Cl2 F2 Sn1 [No. 8]; ML-HSE06; predicted least direct gap with spin-orbit coupling 4.4 eV
InGaGe2Te8As2 [R-3]; ML-r2SCAN+rVV10; predicted least direct gap with spin-orbit coupling 0.6 eV
Cl6 K3 Tl1 [No. 14]; ML-r2SCAN+rVV10; predicted least direct gap with spin-orbit coupling 3.1 eV
Ra6Mg3Sb5As [R3m]; ML-r2SCAN+rVV10; predicted least direct gap with spin-orbit coupling 0.9 eV
O8 Sn3 Ti1 [No. 71]; ML-HSE06; predicted least direct gap with spin-orbit coupling 3.8 eV
Mg2 Se12 Sn5 [No. 10]; ML-r2SCAN+rVV10; predicted least direct gap with spin-orbit coupling 0.5 eV
La1 O7 Sr1 Te1 Y1 [No. 2]; ML-r2SCAN; predicted least direct gap with spin-orbit coupling 4.1 eV
Cs1 P1 Sb2 [No. 12]; ML-r2SCAN+rVV10; predicted least direct gap with spin-orbit coupling 0.9 eV